Formula  Space group  System  Functional  VBM depth below vacuum [eV]
C16H11BrN2O3 (0 1 -1)  P-1  from the bulk band edges  ML-hybrid DFT (HSE06)  6.02